Estimates, from a fitted model

# ML-estimated volume per atom [Å³]
V3NdO9, 13.79
TiCoCs4C8O8Cl3, 20.1
Eu2.9Ca0.1Cd2Cu2P4, 21.6
Cs3Sb2Pd9, 24.1
HgH6C6SCl2O, 13.39
V0.2Nb0.8S, 15.76
WNa11VO10, 13.73
ZnReF6, 12.99